ML-r2SCAN gives ErAu2 on GaN(000-1) an interface energy per unit area of 1.18 J/m². ML-r2SCAN predicts that a Si dopant on a C site in monoclinic C4H10ClNO3 [P21] (remark: further charges may be stable) has an acceptor ionization energy (0/-) of 5.30 eV. ML-r2SCAN+rVV10 gives α-In2Se3 monolayer (tetrahedral In down) in contact with Ga(010) an ideal work of separation (unrelaxed) of 0.47 J/m². ML-r2SCAN predicts that monoclinic YZrF7 [P21] has an average electron effective mass of 4.9 m0.